Machine-learning estimates, not calculations

{"compound": "K2O(111) [Fm-3m] with a FeNi(001) [P4/mmm] overlayer", "method": "estimated r2SCAN+rVV10", "remark": "this method failed a lab check: work of separation", "ideal work of separation (W_sep) [J/m2]": 0.5}
{"compound": "Fm-3m SrO(100) on P42/mnm GeO2(100)", "method": "estimated r2SCAN+rVV10", "ideal work of separation (W_sep) [J/m2]": 0.6}